Rough figures, taken from calculations and perturbed at random

approximate HSE06 predicts that a vacant O site in polar orthorhombic HfO2 has a 0/-1 level below the conduction band minimum of 0.78 eV.

approximate HSE06 predicts that a nearest-neighbor pair of substitutional Zr on the Al sublattice and a Zr atom occupying an Al site in α-Al2O3 has a transition level below conduction band (0/-1) of 1.36 eV.

approximate HSE06 gives a P_Si substitution next to a missing germanium atom in zinc-blende SiGe (an ordered alloy) (remark: P_Si–v_Ge(-1) can rearrange into a lower defect; P_Si–v_Ge(-2) can rearrange into a lower defect) a depth of the -1/-2 level below the CBM of -0.14 eV.

approximate HSE06 predicts that the Ga-on-Si substitution and a vacancy on the Si sublattice side by side in diamond cubic Si (Fd-3m) has a CBM-referenced depth of ε(0/-1) of 0.63 eV.

approximate HSE06 predicts that Be occupying one B site immediately neighbouring O on the N sublattice in cubic BN (remark: at or just beyond a band edge in HSE06) has a ε(0/-2) measured down from the conduction band edge of 0.04 eV.